Learned estimates of DFT results (not first-principles results)

Within ML-HSE06 on a learned potential's paths, interstitial Al (Al_i) diffusion in ordered Ga0.875Al0.125Sb [F-43m] (ion charge: 3, path: the easiest) is found to have a migration energy barrier of 0.78 eV.
amorphous S17H47N22W14 at 2.713 g/cm³ was studied in ML-r2SCAN meta-GGA (remark: a learned potential made the glass), where its static dielectric constant equals 10.0.